Ca2Ni3Ag10F20 (Pbam, orthorhombic) was studied in ML-r2SCAN, where its electron effective mass along c equals 0.51 m0.
Within ML-r2SCAN+rVV10, Ca6TeO5 (C2/m, monoclinic) is found to have a F_vib(298 K) of 15 meV atom⁻¹.
Within ML-r2SCAN+rVV10, F-43m GaP(110) on I4/mmm Ca4Sb2O(001) is found to have a shortest film–substrate distance of 2.75 Å.
BaCaMgSbAs (Cmc21) was studied in ML-r2SCAN+rVV10 and r2SCAN, where its maximum harvesting FOM (e31,f)²/(ε_0ε_r) equals 2.14 GPa.
Within ML-r2SCAN+rVV10 with HSE06 band edges, Im-3m Ra(111) on Pmn21 Cu3AsS4(010) (remark: this method failed a lab check) is found to have a Schottky barrier Φp of 0.66 eV.
Within ML-r2SCAN, Y2CuIr7 (P4mm, tetragonal) is found to have a 450 nm reflectance of 60.4 %.
Hf2FeGa8 (P4/mmm) was studied in ML-r2SCAN, where its incompressibility K equals 105 GPa.
Cs2CrInTe4(010) (Fddd, orthorhombic) was studied in ML-r2SCAN+rVV10, where its scalar surface stress ½ Tr f (positive if tensile) equals 0.06 N/m.
MgPdF6 (P-31c, trigonal) was studied in ML-r2SCAN, where its average phonon frequency ⟨ω⟩ equals 327 1/cm.
Ca2SeBr2 (R-3m, rhombohedral) was studied in ML-r2SCAN+rVV10, where its modulus of elasticity equals 31.1 GPa.
Within ML-r2SCAN+U, MgVO3 (Cc, monoclinic) is found to have a μ_0M_s of 0.213 T.
Within ML-r2SCAN+rVV10 shifted to the HSE06 gap, Tl2TeI2Cl4 (I4/m, tetragonal) is found to have a 589 nm absorption coefficient due to k-conserving transitions of 0.0 per μm.